# Approximate values from a learned model for materials that may not exist (not first-principles results)

When intermetallic Nb2AgGa (P4/mmm, No. 123) is calculated with ML-r²SCAN, the CIELAB lightness L* is 77.3. When Zn2Pd6B (P3m1) is calculated with ML-r²SCAN, the CIELAB lightness L* is 81.8. When intermetallic SrLiPd2Zn2 (P-3m1, No. 164) is calculated with ML-r²SCAN, the CIELAB lightness L* is 84.4. We ran ML-r²SCAN on La3Al6GaNi2Ag9Au3 (P2/m) and found that its CIELAB lightness L* is 79.6. When intermetallic Mg2RhSn2 (Fmmm, No. 69) is calculated with ML-r²SCAN, the CIELAB lightness L* is 78.1. We ran ML-r²SCAN on Na15LaNb2Ni4Sb3 (R3, No. 146) and found that its CIELAB lightness L* is 73.6. We ran ML-r²SCAN on ZnB4P4 (R-3m) and found that its CIELAB lightness L* is 65.0. When Sc3Pt2Au (Cm) is calculated with ML-r²SCAN, the CIELAB lightness L* is 73.7. We ran ML-r²SCAN on Ta2V4Au3C3 (C2/c) and found that its CIELAB lightness L* is 78.4. When palladium manganese telluride (Pd3MnTe2) (Ibam, No. 72) is calculated with ML-r²SCAN, the CIELAB lightness L* is 74.2. When intermetallic IrPd3Au12 (P4/mmm, No. 123) is calculated with ML-r²SCAN, the CIELAB lightness L* is 81.2. We ran ML-r²SCAN on intermetallic Mg2HgAl3 (Cm, No. 8) and found that its CIELAB lightness L* is 88.2. When Sc4CrAl3 (P4/mmm) is calculated with ML-r²SCAN, the CIELAB lightness L* is 78.5. We ran ML-r²SCAN on intermetallic MgZr2V (C2/m, No. 12) and found that its CIELAB lightness L* is 81.1. We ran ML-r²SCAN on Zr2N3Mn (R-3m) and found that its CIELAB lightness L* is 67.5. When LaPdGe5 (P4/mmm) is calculated with ML-r²SCAN, the CIELAB lightness L* is 85.2. When intermetallic La8MoSn2 (C2/m, No. 12) is calculated with ML-r²SCAN, the CIELAB lightness L* is 80.2. We ran ML-r²SCAN on intermetallic Ti5Mn4In (P4/mmm, No. 123) and found that its CIELAB lightness L* is 77.8. When intermetallic Y4IrGa12 (Im-3m, No. 229) is calculated with ML-r²SCAN, the CIELAB lightness L* is 81.1. When intermetallic ScMoAl (Cmcm, No. 63) is calculated with ML-r²SCAN, the CIELAB lightness L* is 79.2. When Sc2Fe3Ni3Ru3 (R-3m) is calculated with ML-r²SCAN, the CIELAB lightness L* is 82.6. When lanthanum iron silver oxide (La2FeAgO) (P4/mmm, No. 123) is calculated with ML-r²SCAN, the CIELAB lightness L* is 76.8. When lanthanum palladium antimonide (La2Pd6Sb) (Fm-3m, No. 225) is calculated with ML-r²SCAN, the CIELAB lightness L* is 72.6. When intermetallic CaLaCu2Ir15 (P-1, No. 2) is calculated with ML-r²SCAN, the CIELAB lightness L* is 85.5.